These calculated values have been blurred a little, so none is exact

{"formula": "ferroelectric orthorhombic HfO2", "case": "C–C defect pair (CO–CO)", "xc": "approximate DFT-HSE06", "remark": "a level of C_O–C_O may be missing", "binding energy Eb for (C_O-C_O)^2+ from C_O^1+ + C_O^1+ (energy released on pairing) [eV]": 5.58}